Surrogate-model predictions

formula & space group & case & method & remark & result \\
\hline
m-zirconium oxide & - & F-Li pair (F$_\text{i}$–Li$_\text{i}$) & ML-HSE06 & shallow levels aren't counted & (0/+1) donor level above the valence band 1.08 eV \\
4H-carborundum & - & Ge-Be pair (Ge$_\text{C}$–Be$_\text{i}$) & surrogate HSE06 & - & binding energy E$_b$ for p-type limit, E$_F$ = E$_v$ (positive = bound) 0.19 eV \\
monoclinic HfO2 & P21/c & W on Hf's site next to interstitial Ni & ML-estimated HSE06 & shallow levels aren't counted & (−4/−3) transition level below the conduction band 0.05 eV \\
monoclinic gallia & - & P-S pair (P$_\text{O}$–S$_\text{O}$) & ML-estimated HSE06 & - & binding energy E$_b$ for P$_\text{O}^{+3}$ + S$_\text{O}^{0}$ ⇌ (P$_\text{O}$–S$_\text{O}$)$^{+3}$ (positive = bound) 0.56 eV \\
wurtzite gallium(III) nitride & - & Ge-Ni pair (Ge$_\text{Ga}$–Ni$_\text{i}$) & ML-predicted HSE06 & shallow levels aren't counted & (+2/+3) triple donor level above the valence band 0.22 eV \\
sapphire (aluminium oxide) & - & Se-Cu pair (Se$_\text{O}$–Cu$_\text{i}$) & ML-predicted HSE06 & - & binding energy E$_b$ for E$_F$ = E$_v$ + E$_g$/2 (positive = bound) 0.53 eV \\
diamond cubic Si & Fd-3m & interstitial Ni next to interstitial Si & estimated HSE06 & - & binding energy E$_b$ for Ni$_\text{i}^{0}$ + Si$_\text{i}^{0}$ ⇌ (Ni$_\text{i}$–Si$_\text{i}$)$^{0}$ (positive = bound) 0.79 eV \\
ordered Hf$_{0.5}$Zr$_{0.5}$O$_2$ & Pc, No. 7 & Al-Mg pair (Al$_\text{Zr}$–Mg$_\text{Zr}$), an ordered alloy & estimated HSE06 & - & binding energy E$_b$ for Fermi level at the host's own trapped hole's level (positive = bound) 1.18 eV \\
2H-tungsten disulphide & P6$_3$/mmc, No. 194 & N-Ti pair (N$_\text{S}$–Ti$_\text{W}$) & surrogate HSE06 & shallow levels aren't counted & (−1/0) acceptor level above the valence band 0.06 eV \\
2H-aluminium nitride & - & Ga-Si pair (Ga$_\text{N}$–Si$_\text{Al}$) & ML-HSE06 & shallow levels aren't counted & (+2/+3) triple donor level above the valence band 0.83 eV \\